Q: What does ML-r2SCAN meta-GGA give for a-Si19.9Mg16Ta3.1O56.2N4.9 (remark: a learned potential made the glass)?
A: The formation energy per atom is -2.8 eV per atom.

Task: estimate the ML-r²SCAN+D3 result for a-GaGeTe (atomic ratio Ga:Ge:Te = 9:9:82) (remark: a learned potential made the glass).
Answer: formation energy per atom 0.0 eV per atom

Q: What does ML-r2SCAN meta-GGA give for a-Al-Si-La-Ta-O (cation ratio Al:Si:La:Ta = 31:28:21:20) (remark: a learned potential made the glass)?
A: The formation energy per atom is -3.2 eV per atom.

Q: What does ML-r²SCAN+D3 give for amorphous Si9S12Se79 (remark: a learned potential made the glass)?
A: The formation energy per atom is 0.0 eV per atom.

Task: estimate the ML-r2SCAN meta-GGA result for a-Al15.4Si11.1Ta5Y4.3O64.2 (remark: a learned potential made the glass).
Answer: formation energy per atom -3.1 eV per atom

Q: What does ML-r2SCAN meta-GGA give for amorphous aluminum silicon scandium oxynitride (Al$_{0.58}$Si$_{0.37}$Sc$_{0.05}$O$_{1.268}$N$_{0.278}$) (remark: a learned potential made the glass)?
A: The formation energy per atom is -2.7 eV per atom.

Q: What does ML-r2SCAN meta-GGA give for a-Ga39Ti2.1O51.9N7.1 (remark: a learned potential made the glass)?
A: The formation energy per atom is -2.1 eV per atom.

Task: estimate the ML-r2SCAN meta-GGA result for a-Si27.3Sc4.2Al3.8Mg2.7O47.8N14.3 (remark: a learned potential made the glass).
Answer: formation energy per atom -2.5 eV per atom

Task: estimate the ML-r²SCAN+D3 result for amorphous Ge27Mg10Se63 (remark: a learned potential made the glass).
Answer: formation energy per atom -0.3 eV per atom

Task: estimate the ML-r²SCAN+D3 result for amorphous Ge6Si5Se89 (remark: a learned potential made the glass).
Answer: formation energy per atom 0.0 eV per atom

Q: What does ML-r²SCAN+D3 give for a-GeSbS (atomic ratio Ge:Sb:S = 17:8:75) (remark: a learned potential made the glass)?
A: The formation energy per atom is -0.1 eV per atom.

Task: estimate the ML-r²SCAN+D3 result for a-GaAsSe (atomic ratio Ga:As:Se = 16:51:33) (remark: a learned potential made the glass).
Answer: formation energy per atom -0.2 eV per atom

Task: estimate the ML-r²SCAN+D3 result for a-SiAsSbS (atomic ratio Si:As:Sb:S = 23:41:25:11) (remark: a learned potential made the glass).
Answer: formation energy per atom 0.0 eV per atom

Task: estimate the ML-r²SCAN+D3 result for a-GaSiSe (atomic ratio Ga:Si:Se = 14:24:62) (remark: a learned potential made the glass).
Answer: formation energy per atom -0.4 eV per atom

Task: estimate the ML-r²SCAN+D3 result for amorphous Ga50Te50 (remark: a learned potential made the glass).
Answer: formation energy per atom -0.4 eV per atom

Q: What does ML-r²SCAN+D3 give for a-AlGeSbTe (atomic ratio Al:Ge:Sb:Te = 34:23:4:39) (remark: a learned potential made the glass)?
A: The formation energy per atom is -0.3 eV per atom.

Q: What does ML-r²SCAN+D3 give for amorphous Ge21As30Te34Se15 (remark: a learned potential made the glass)?
A: The formation energy per atom is 0.0 eV per atom.

Task: estimate the ML-r2SCAN meta-GGA result for amorphous Mg76Al24 oxide (remark: a learned potential made the glass).
Answer: formation energy per atom -2.8 eV per atom

Task: estimate the ML-r2SCAN meta-GGA result for a-Ge21.2Al16O55.2N7.5 (remark: a learned potential made the glass).
Answer: formation energy per atom -2.3 eV per atom

Q: What does ML-r²SCAN+D3 give for a-GeTeSe (atomic ratio Ge:Te:Se = 19:14:67) (remark: a learned potential made the glass)?
A: The formation energy per atom is -0.1 eV per atom.

Task: estimate the ML-r2SCAN meta-GGA result for a-Mg20Si18Ti2.9O53.8N5.3 (remark: a learned potential made the glass).
Answer: formation energy per atom -2.8 eV per atom

Q: What does ML-r²SCAN+D3 give for a-AsSe (atomic ratio As:Se = 45:55) (remark: a learned potential made the glass)?
A: The formation energy per atom is 0.0 eV per atom.

Task: estimate the ML-r²SCAN+D3 result for a-SiS (atomic ratio Si:S = 24:76) (remark: a learned potential made the glass).
Answer: formation energy per atom -0.5 eV per atom

Q: What does ML-r²SCAN+D3 give for amorphous Ga41Se53Te6 (remark: a learned potential made the glass)?
A: The formation energy per atom is -0.6 eV per atom.